# Output of a DFT surrogate for possibly hypothetical materials

amorphous Al76Hf16Zr8 oxide / ML-r2SCAN+rVV10 (remark: a learned potential made the glass) / ΔE_form -3.35 eV/atom
a-Bi16.2Ta14.1Te3.4O66.3 / ML-r2SCAN+rVV10 (remark: a learned potential made the glass) / ΔE_form -2.18 eV/atom
a-Al21.1La7.9Ca6.6B5.8O58.7 / ML-r2SCAN+rVV10 (remark: a learned potential made the glass) / ΔE_form -3.28 eV/atom
amorphous tantalum-hydrogen (71 at.% Ta and 29 at.% H, mass density 2.302 g cm⁻³) / ML-r2SCAN+rVV10 (remark: a learned potential made the glass) / ΔE_form 0.11 eV/atom